Values estimated by a neural network for possibly hypothetical materials:

Within ML-r2SCAN+rVV10, PdSnSb2 in P4/mmm, tetragonal is found to have an imaginary dielectric function ε2 (interband only) at 0.5 eV of 89. Within ML-r²SCAN, Hf2Co2Si in C2/c is found to have an imaginary dielectric function ε2 (interband only) at 0.5 eV of 74. Ag2Au4Al in C2/m was studied in ML-r²SCAN, where its imaginary dielectric function ε2 (interband only) at 0.5 eV equals 85. Within ML-r²SCAN, Co5Si3B in P63/mcm is found to have an imaginary dielectric function ε2 (interband only) at 0.5 eV of 38.9. Within ML-r²SCAN, ThBi in Fm-3m, cubic is found to have an imaginary dielectric function ε2 (interband only) at 0.5 eV of 20.8. Ta5Zn in Cmmm, orthorhombic was studied in ML-r²SCAN, where its imaginary dielectric function ε2 (interband only) at 0.5 eV equals 85. Within ML-r²SCAN, OYCd2In4 in Amm2 is found to have an imaginary dielectric function ε2 (interband only) at 0.5 eV of 88. Within ML-r2SCAN+rVV10, Sr2Ca4Y3Cl2 in I4/mmm, tetragonal is found to have an imaginary dielectric function ε2 (interband only) at 0.5 eV of 43.3.